{"compound": "amorphous Sb93Ti4Sn3 oxide", "method": "ML-r2SCAN+rVV10", "remark": "a learned potential made the glass", "Young's modulus [GPa]": 78}
{"compound": "NiRu2Pt", "space_group": "Pmma", "method": "ML-DFT-r2SCAN", "energy of formation [eV/atom]": 0.02}
{"compound": "monolayer PdSe2 on PdBi2", "method": "ML-r2SCAN+rVV10", "unrelaxed work of separation [J/m²]": 0.44}
{"compound": "AgNiP4O12", "space_group": "C2/c", "method": "ML-DFT-HSE06", "predicted band gap [eV]": 2.26}
{"compound": "Ni5V2O8", "space_group": "Immm", "method": "ML-r2SCAN+U+rVV10", "remark": "without LO-TO splitting", "top optical phonon [cm-1]": 650}
{"compound": "Sb2TeSe2", "space_group": "Pnma", "method": "ML-DFT-HSE06", "electronic permittivity": 23.3}
{"compound": "Sr(111) on MgCO3(10−14) (calcite structure)", "method": "ML-r2SCAN+rVV10", "remark": "this method failed a lab check", "work of separation [J/m²]": 0.65}
{"compound": "CaSnO3/NaTa0.5Sb0.5O3 heterojunction, coherently strained to (001)-oriented CaTiO3", "method": "an ML model of a dielectric-dependent hybrid + spin-orbit coupling", "remark": "this method failed a lab check", "hole barrier from the first layer into the second [eV]": 0.10}
{"compound": "Ba2Ge", "space_group": "Pnma", "system": "S_i defect, at the defect's most favorable μ limit", "method": "ML-r2SCAN with HSE06 band edges", "remark": "further charges may be stable", "formation energy with Fermi level in mid gap [eV]": 1.30}
{"compound": "LaZn(110) [Pm-3m] deposited on NaH(100) [Fm-3m]", "method": "ML-r2SCAN+rVV10", "remark": "this method failed a lab check", "work of separation [J/m²]": 0.55}
{"compound": "silicon aluminum tantalum oxide glass (Al/(Si+Al+Ta) = 0.3, Ta/(Si+Al+Ta) = 0.27)", "method": "ML-DFT-r2SCAN", "remark": "a learned potential made the glass", "formation energy [eV/atom]": -2.96}
{"compound": "Rb2TiSe3", "space_group": "Cmcm", "method": "ML-r2SCAN+rVV10", "mean electron mass [m_e]": 0.86}